# Approximate values from a learned model

At the ML-r²SCAN+rVV10 level, single-layer germanium monosulfide in contact with iridium ditelluride shows an ideal work of separation (unrelaxed) of 0.34 J m⁻².
According to ML-r²SCAN+rVV10, single-layer indium monoselenide in contact with ruthenium (11-20) has an ideal work of separation (unrelaxed) of 4.27 J m⁻².
According to ML-r²SCAN+rVV10, single-layer zirconium disulfide in contact with tantalum nitride (110) has an ideal work of separation (unrelaxed) of 2.23 J m⁻².
At the ML-r²SCAN+rVV10 level, single-layer α-In2Se3 (tetrahedral indium down) in contact with arsenic (01-12) shows an ideal work of separation (unrelaxed) of 0.28 J m⁻².
At the ML-r²SCAN+rVV10 level, single-layer antimony telluride in contact with cobalt (0001) shows an ideal work of separation (unrelaxed) of 1.46 J m⁻².
At the ML-r²SCAN+rVV10 level, single-layer zirconium disulfide in contact with palladium ditelluride shows an ideal work of separation (unrelaxed) of 0.26 J m⁻².
According to ML-r²SCAN+rVV10, single-layer molybdenum diselenide in contact with zirconium nitride (100) has an ideal work of separation (unrelaxed) of 1.13 J m⁻².
According to ML-r²SCAN+rVV10, monolayer SnSe on RuO2(110) has an ideal work of separation (unrelaxed) of 1.81 J m⁻².
At the ML-r²SCAN+rVV10 level, single-layer zirconium nitride chloride in contact with antimony (01-12) shows an ideal work of separation (unrelaxed) of 0.27 J m⁻².
At the ML-r²SCAN+rVV10 level, single-layer zirconium nitride chloride in contact with zirconium ditelluride shows an ideal work of separation (unrelaxed) of 0.21 J m⁻².
According to ML-r²SCAN+rVV10, monolayer HfSe2 on Ti(0001) has an ideal work of separation (unrelaxed) of 2.32 J m⁻².
At the ML-r²SCAN+rVV10 level, monolayer BiOBr on Au(111) shows an ideal work of separation (unrelaxed) of 0.39 J m⁻².
At the ML-r²SCAN+rVV10 level, single-layer MoSSe (S side down) in contact with molybdenum (110) shows an ideal work of separation (unrelaxed) of 1.95 J m⁻².
According to ML-r²SCAN+rVV10, monolayer TiS3 on TaSe2 has an ideal work of separation (unrelaxed) of 0.29 J m⁻².
At the ML-r²SCAN+rVV10 level, single-layer bismuth telluride in contact with zirconium ditelluride shows an ideal work of separation (unrelaxed) of 0.25 J m⁻².
According to ML-r²SCAN+rVV10, single-layer platinum disulfide in contact with iron (110) has an ideal work of separation (unrelaxed) of 2.03 J m⁻².